Estimates only: a machine-learned model predicted what each named method would give, and no value below is a calculation or measurement. Some random noise has been added.

In the case of Ir(001)/corundum-type Al₂O₃(0001) with 11.9 atoms/nm² of C between film and substrate (remark: not checked against measurements), the relaxed adhesion energy (work per area to split the interface, minimized over which surface keeps the impurity) from ML-r2SCAN is about 0.5 J m-2.
When one Zr atom in an interstitial position held at the ZnV cluster in α-germanium is treated with ML-HSE06, the trap binding energy (last interstitial only, all species neutral, positive if trapped) is 3.37 eV.
Within the ML-HSE06 approximation, the pairing energy (positive if bound) for neutral defects for Ga on Ca's site next to interstitial Cr in CaF2 (Fm-3m) takes the value 1.5 eV.
With the ML-r²SCAN+rVV10 functional, the impurity-modified work of separation for a film of Al(001) on LiF(001) with F at 9.9 atoms per nm² at the interface (remark: this method failed a lab check: a work of adhesion's change between two substrates) works out to about 0.4 J m-2.
